Compound & Symmetry & System & Theory & Remark & Result \\
\hline
LaGa₃(BO₃)₄ & R32, rhombohedral & - & ML-r2SCAN & - & elastic modulus c12 186 GPa \\
CdIr(SO₄)₂ & R-3, rhombohedral & - & ML-r2SCAN+U & - & ab-plane hole mass 5.5 mₑ \\
Tl₆CrFeSe₈ & P-3m1, trigonal & - & ML-r2SCAN+rVV10 & - & product of resistivity and electron mean free path along the most favourable axis 47.6 ×10⁻¹⁶ Ω m² \\
CoRu₂Si₃ & P4/mmm, tetragonal & - & ML-r2SCAN & - & bulk/shear modulus ratio 2.58 \\
V₃Mo₄ & R-3, rhombohedral & - & ML-r2SCAN & - & reflectivity (550 nm) 58.6 % \\
Ti5HfZn6 & Immm & - & ML-r2SCAN & - & reflectivity (450 nm) 50.8 % \\
RaGdTiWClO₇ & P-1, triclinic & - & ML-r2SCAN & - & energy distance from the lowest conduction band to the next 0.05 eV \\
Mn₃Al₃OsRh₅ & Cmm2, orthorhombic & - & ML-r2SCAN & - & longitudinal wave velocity 5.86 km/s \\
BeCdGeO₄ & P-1, triclinic & - & ML-r2SCAN & - & phonon free energy at 1000 K -181 meV per atom \\
gold(III) phosphate & C2/c, monoclinic & - & ML-GW (G₀W₀@r2SCAN) & - & estimated smallest direct gap including spin–orbit coupling (SOC) 4.55 eV \\
Cu₃TaTeSe₂S & Cm, monoclinic & - & ML-r2SCAN & - & average LO phonon energy 31.8 meV \\
Zn₂₄NbV₁₅O₆₄ & Cm, monoclinic & calculated at 300 K & ML-r2SCAN & - & four-phonon percentage of the total scattering rate of heat-carrying phonons 17.2 \\
Ra₄SbAsO & I4mm, tetragonal & - & ML-r2SCAN+rVV10 & - & maximum phonon frequency 318 cm-1 \\
WPd₈ & I4/mmm, tetragonal & - & ML-r2SCAN & - & lowest principal unscreened plasma frequency 4.25 eV \\
GaSb₀.₁₈₇₅As₀.₈₁₂₅/Ga₀.₇₅Al₀.₂₅Sb (substrate: In₀.₂₅Ga₀.₇₅Sb(001)) & - & - & ML-HSE06+SOC & - & estimated bandgap of the second layer 0.72 eV \\
ordered Sn₀.₅Ge₀.₅Se₀.₁₂₅S₀.₈₇₅ & P2₁, monoclinic & - & ML-r2SCAN+rVV10 & - & n-type DOS effective mass 0.77 mₑ \\
LuPd(100) [Pm-3m]/TiC(100) [Fm-3m] & - & - & ML-r2SCAN+rVV10 & - & contact potential difference Φ(film) − Φ(substrate) -0.71 eV \\
CaCdS₂ & P3m1, trigonal & neutral S monovacancy & ML-r2SCAN+rVV10 & - & vacancy-induced change in total magnetic moment 0.000 Bohr magnetons \\
BiNiIrO6 & P1 & - & ML-r2SCAN+U and HSE06 & - & largest effective e_31 of a substrate-clamped film 1.14 C m⁻² \\
Rb₃K₃SrI₈ & Pnma, orthorhombic & - & ML-r2SCAN+SOC & - & spin-splitting coefficient α_CB 0.0000 eV Å \\
Ca₅Zn₁₂Ga₇ & R-3m, rhombohedral & - & ML-r2SCAN & - & optical dielectric constant (imaginary part, 633 nm) 25.8 \\
ErNi₂ScO₅ & Pbca, orthorhombic & - & ML-r2SCAN+U and HSE06 & - & ionic dielectric constant 11.9 \\
Sr₂GaCu₂MnO₇ & Ima2, orthorhombic & - & ML-r2SCAN+U & - & estimated slope of E_g versus the natural logarithm of volume -0.63 eV \\
α-lithium orthoborate & - & Ni dopant on a Li site & ML-r2SCAN with HSE06 band edges & further charges may be stable & donor ionization energy (+1/0) 3.62 eV \\